{"compound": "amorphous Si97Mg1B2 oxynitride with 61% N", "method": "ML-r2SCAN+rVV10", "remark": "a learned potential made the glass", "Young's modulus [GPa]": 186}
{"compound": "amorphous AsSbSe (atomic ratio As:Sb:Se = 10:13:77)", "method": "ML-r2SCAN+rVV10", "remark": "a learned potential made the glass", "Young's modulus [GPa]": 15.1}
{"compound": "amorphous Ta54Mg46 oxide", "method": "ML-r2SCAN+rVV10", "remark": "a learned potential made the glass", "Young's modulus [GPa]": 109}
{"compound": "amorphous B–Si–Zr–O (16.2 at.% B, 16.2 at.% Si, 3.6 at.% Zr and 64 at.% O)", "method": "ML-r2SCAN+rVV10", "remark": "a learned potential made the glass", "Young's modulus [GPa]": 45.1}
{"compound": "amorphous Fe90Al10 oxynitride with 65% N", "method": "ML-r2SCAN+rVV10", "remark": "a learned potential made the glass", "Young's modulus [GPa]": 128}
{"compound": "amorphous Si–Y–O–N (30.6 at.% Si, 9.1 at.% Y, 31.4 at.% O and 29 at.% N)", "method": "ML-r2SCAN+rVV10", "remark": "a learned potential made the glass", "Young's modulus [GPa]": 139}
{"compound": "amorphous Si–Na–O–N (33.7 at.% Si, 4.6 at.% Na, 45.7 at.% O and 16 at.% N)", "method": "ML-r2SCAN+rVV10", "remark": "a learned potential made the glass", "Young's modulus [GPa]": 96}
{"compound": "amorphous Hf77Ca13Y10 oxynitride with 33% N", "method": "ML-r2SCAN+rVV10", "remark": "a learned potential made the glass", "Young's modulus [GPa]": 139}
{"compound": "amorphous W47Si53", "method": "ML-r2SCAN", "remark": "a learned potential made the glass; the modulus is about 15% above a fully relaxed glass's", "Young's modulus [GPa]": 210}
{"compound": "amorphous Si38Ca36Hf20Fe6 oxide", "method": "ML-r2SCAN+rVV10", "remark": "a learned potential made the glass", "Young's modulus [GPa]": 82}
{"compound": "amorphous NbGeBP (atomic ratio Nb:Ge:B:P = 18:45:31:6)", "method": "ML-r2SCAN", "remark": "a learned potential made the glass; the modulus is about 15% above a fully relaxed glass's", "Young's modulus [GPa]": 119}
{"compound": "amorphous B–W–O–N (24 at.% B, 13.5 at.% W, 35 at.% O and 27.5 at.% N)", "method": "ML-r2SCAN+rVV10", "remark": "a learned potential made the glass", "Young's modulus [GPa]": 84}
{"compound": "amorphous Ni76Au24 oxide", "method": "ML-r2SCAN+rVV10", "remark": "a learned potential made the glass", "Young's modulus [GPa]": 83}
{"compound": "amorphous Ti82N18 at 2.579 g/cm³", "method": "ML-r2SCAN+rVV10", "remark": "a learned potential made the glass", "Young's modulus [GPa]": 159}
{"compound": "amorphous Zr–La–O–N (23.6 at.% Zr, 16.4 at.% La, 36 at.% O and 24 at.% N)", "method": "ML-r2SCAN+rVV10", "remark": "a learned potential made the glass", "Young's modulus [GPa]": 105}
{"compound": "amorphous S31Sb8Te61", "method": "ML-r2SCAN+rVV10", "remark": "a learned potential made the glass", "Young's modulus [GPa]": 18.5}